Machine-learning estimates, not calculations

At the ML-predicted hybrid DFT (HSE06) level, a defect pair of P replacing Hf and Sn replacing Hf in monoclinic HfO$_2$ [P2$_1$/c] shows a binding energy for P$_{\mathrm{Hf}}^{•}$ + Sn$_{\mathrm{Hf}}^{×}$ ⇌ (P$_{\mathrm{Hf}}$-Sn$_{\mathrm{Hf}}$)$^{•}$ (energy cost of separating the pair) of 0.28 eV.